Estimates, from a fitted model

Each compound, then its ML-estimated heat conductivity [W/(m K)]
CaSc2Br8: 0.97
CsTlSe2: 0.482
CsCr4Se2S5: 1.60
Sb2PdSe6: 2.39
Ho3AsO7: 1.94
MgGa2GeS6: 1.82
CsNd0.98Er0.02F4: 1.48
HfO5: 3.15
Dy3FeO6 (Cmc2_1): 3.77
EuBeBi2 (I4/mmm): 8.4
Cd0.98Be0.02Te (F-43m): 3.30
Sn0.48Ge0.52Se (Pnma): 1.04
Zn0.66Mg0.34Se: 4.13
MgSiN2Er0.016Yb0.004O0.03: 16.9
Ni0.68Be0.32Se (F-43m): 8.1
NaLi2Al3Ge3O12: 3.65
LaGa2BiO6 (Pnma): 1.85
Mo5Si1.6P1.4: 13.9
cerium gallate: 4.44
Na2YbLuF8: 2.50
LaBr2F: 1.96
Ir0.58Rh0.324Os0.036Se2: 3.38
TaS5: 6.1
Mg2MnSb2: 2.62